Learned estimates of DFT results for known or invented materials:

At the ML-PBEsol + spin-orbit coupling level, Fe20Hf24IrMn3 (space group I4/mcm) shows a room-temperature resistivity of 44.5 μΩ-cm. According to an ML model of a learned potential, amorphous As67Ta19Y14 oxide has a mass density of 4.56 g/cc. According to ML-r2SCAN with HSE06's shift, amorphous Sn78Ge11Al11 oxide (remark: a learned potential made the glass; this method failed a lab check) has a predicted optical gap E_opt from Tauc extrapolation of 2.44 eV. According to ML-r2SCAN+rVV10, amorphous Mg7Te93 (remark: a learned potential made the glass) has a formation energy per atom (E_form) of 0.03 eV/atom. At the ML-HSE level, Au2InMg (space group Fm-3m) shows a predicted band gap of 0.00 eV. At the ML-r2SCAN with hybrid band edges level, the amorphous Tm2Zn2O5/GaN insulator-semiconductor interface (remark: a learned potential made the glass; this method failed a lab check; 4f levels left out) shows an electron injection barrier of 0.37 eV. At the ML-r2SCAN with HSE06's shift level, amorphous silicon barium boron oxynitride (Si0.61Ba0.2B0.19O0.682N0.682) (remark: a learned potential made the glass; this method failed a lab check) shows a predicted optical gap E_opt from Tauc extrapolation of 4.73 eV. At the ML-r²SCAN level, AlPb on top of amorphous HfO2 (remark: a learned potential made the glass; this method failed a lab check) shows an eWF of 3.61 eV.